monoclinic NaCuF4 (P2_1/c) was studied in ML-r2SCAN, where its hole effective mass equals 8 m0.

a film of thorium mononitride (111) (Fm-3m) on calcium pyrovanadate (001) (P-1) was studied in ML-r²SCAN+rVV10 (remark: this method failed a lab check), where its W_sep equals 2.9 J/m².